At the ML-r2SCAN+rVV10 level, non-crystalline Ta$_{0.54}$P$_{0.43}$Zr$_{0.03}$O$_{2.485}$ (remark: a learned potential made the glass) shows a modulus of elasticity of 73 GPa.
According to ML-DFT (r2SCAN), a-B$_{18}$Co$_9$Fe$_{67}$W$_6$ (remark: a learned potential made the glass; the modulus is about 15% above a fully relaxed glass's) has a modulus of elasticity of 177 GPa.
At the ML-r2SCAN+rVV10 level, amorphous As33Si28Se39 (remark: a learned potential made the glass) shows a modulus of elasticity of 20.7 GPa.
According to ML-r2SCAN+rVV10, amorphous Si86Ta14 oxynitride with 60% N (remark: a learned potential made the glass) has a modulus of elasticity of 170 GPa.
According to ML-r2SCAN+rVV10, amorphous Mo40In36Sn24 oxide (remark: a learned potential made the glass) has a modulus of elasticity of 79 GPa.
At the ML-r2SCAN+rVV10 level, non-crystalline Zn$_{0.62}$In$_{0.28}$Ga$_{0.1}$O$_{1.19}$ (remark: a learned potential made the glass) shows a modulus of elasticity of 98 GPa.
According to ML-r2SCAN+rVV10, non-crystalline Hf$_{0.58}$Mg$_{0.24}$Ti$_{0.18}$O$_{1.76}$ (remark: a learned potential made the glass) has a modulus of elasticity of 140 GPa.
At the ML-r2SCAN+rVV10 level, non-crystalline Ti$_{0.45}$Zr$_{0.32}$Si$_{0.23}$O$_2$ (remark: a learned potential made the glass) shows a modulus of elasticity of 109 GPa.
At the ML-r2SCAN+rVV10 level, non-crystalline Se$_{46}$Ta$_{16}$Te$_{38}$ (remark: a learned potential made the glass) shows a modulus of elasticity of 21.7 GPa.
According to ML-r2SCAN+rVV10, non-crystalline Si$_{0.78}$Ta$_{0.22}$O$_{2.11}$ (remark: a learned potential made the glass) has a modulus of elasticity of 67 GPa.
According to ML-r2SCAN+rVV10, amorphous W53Si47 oxynitride with 42% N (remark: a learned potential made the glass) has a modulus of elasticity of 114 GPa.
According to ML-r2SCAN+rVV10, non-crystalline Zr$_{0.6}$Hf$_{0.4}$O$_2$ (remark: a learned potential made the glass) has a modulus of elasticity of 144 GPa.
At the ML-r2SCAN+rVV10 level, amorphous Si49Hf38La13 oxide (remark: a learned potential made the glass) shows a modulus of elasticity of 87 GPa.
According to ML-r2SCAN+rVV10, amorphous Mo47Ti32Ca21 oxide (remark: a learned potential made the glass) has a modulus of elasticity of 62 GPa.
According to ML-r2SCAN+rVV10, amorphous Si85Zr15 oxynitride with 7% N (remark: a learned potential made the glass) has a modulus of elasticity of 76 GPa.
At the ML-DFT (r2SCAN) level, amorphous Co73Nb16B11 (remark: a learned potential made the glass; the modulus is about 15% above a fully relaxed glass's) shows a modulus of elasticity of 165 GPa.